ML estimates for possibly hypothetical materials (not simulated directly):

Calculations on Hf2Pd in I4/mmm, no. 139 with ML-DFT-r2SCAN yield a resistivity ρ at 300 K of 16.8 micro-ohm cm. With ML-DFT-HSE06, we obtain for NiAs-type titanium(II) sulfide an estimated band-gap energy of 0.00 eV. Calculations on Mg2TiTaN4 in P2/m, no. 10 with ML-DFT-r2SCAN yield a formation energy per atom of -1.45 eV atom⁻¹. With ML-r²SCAN and r²SCAN+rVV10, we obtain for ordered Ba0.5Ca0.5CdTe2 in P2/m, no. 10 an ε_∞ of 7.62. Calculations on LaScH2O2 in I-42d, no. 122 (temperature: 300) with ML-DFT-r2SCAN yield an average lattice thermal conductivity κ_L at room temperature without isotope scattering (Boltzmann transport equation, r2SCAN) of 6.9 W/m-K. Calculations on MgAg3 in Pm-3m with ML-DFT-r2SCAN yield an estimated band-gap energy of 0.00 eV. With ML-r²SCAN+rVV10, we obtain for an I4/mmm Ba2ZrO4(001)/Fm-3m lead fluoride (110) junction (remark: this method failed a lab check) an ideal work of separation of 0.89 J/m^2. Calculations on Mo3Te3Br in R-3, no. 148 with ML-DFT-HSE06 yield an estimated band-gap energy of 0.00 eV. With ML-r²SCAN+rVV10, we obtain for Ca2WO5 in P21 a formation energy per atom of -3.01 eV atom⁻¹. With ML-DFT-r2SCAN, we obtain for Ga2Fe4W3O18 in Cm a hole mass of 6.5 m0. Calculations on RbLi2Br3 in Immm, no. 71 with ML-r²SCAN+rVV10 yield an electron effective mass of 0.38 m0. With ML-r²SCAN+rVV10 with HSE06 band edges, we obtain for Fm-3m potassium bromide (110) with a F-43m HoAuSn(110) overlayer (remark: 4f levels left out) a valence band discontinuity ΔE_v (positive if higher in HoAuSn) of 4.49 eV. With an ML model of a learned potential, we obtain for amorphous Si64Y25Mg11 oxide a mass density (ρ) of 3.08 g/cm3. Calculations on RbBaRhH6 in F-43m, no. 216 with ML-DFT-PBEsol yield a formation energy per atom of -0.48 eV atom⁻¹. Calculations on a Mn3CoW(1 1 0) slab in Pm-3m, no. 221 with ML-DFT-r2SCAN yield a vacuum work function of 4.49 eV. With ML-r²SCAN+rVV10, we obtain for Fm-3m Cu(110) on Pm-3m NiAl(110), fit 2 (remark: this method failed a lab check) an ideal work of separation of 3.23 J/m^2. With ML-DFT-r2SCAN, we obtain for an amorphous SiO2/HfO2 stack with an oxide layer whose cations are 75% cesium and 25% polonium (remark: a learned potential made the glass; this method failed a lab check; the HfO2 is largely crystalline) a ΔV_T of -1.936 V. With ML-DFT (LDA), we obtain for Mg3Pt3GaSb2 in P-62m, no. 189 a formation energy per atom of -0.61 eV atom⁻¹. Calculations on zinc(0001) on a scheelite-structured YLF(101) substrate with ML-r²SCAN+rVV10 with HSE06 band edges yield an electron Schottky barrier of 3.87 eV. Calculations on HBa3Ir6S19 in R3, no. 146 with ML-DFT-r2SCAN yield a bulk modulus B_0 of 82 GPa. Calculations on Pd(001) on Al-ended LiAlO2(101) (γ-LiAlO2 structure) with ML-r²SCAN+rVV10 (remark: this method failed a lab check) yield an ideal work of separation of 1.48 J/m^2. With ML-DFT-r2SCAN, we obtain for Ta-doped Al at 550 K a Gibbs energy of GB segregation of -0.32 eV. With ML-DFT-r2SCAN, we obtain for amorphous La54Ti46 (remark: a learned potential made the glass; the modulus is about 15% above a fully relaxed glass's) a Young's modulus of 33.8 GPa. With ML-DFT-r2SCAN, we obtain for Li2Mo3O9(TeO3) in P31c, no. 159 an electron effective mass of 5.7 m0.